formula	symmetry	system	functional	κ_L at 100 nm grain size [W m⁻¹ K⁻¹]
ordered Ba0.5Sr0.5Al2O4	#44	at 300 K	ML-r2SCAN meta-GGA	2.8
In5Se3O2F5	#11	at 300 K	ML-r2SCAN+rVV10	1.0
Cs2MnZrO4	#36	at 300 K	ML-r2SCAN+U	1.0
SrHo2Se4	#62	at 300 K	ML-r2SCAN meta-GGA	1.4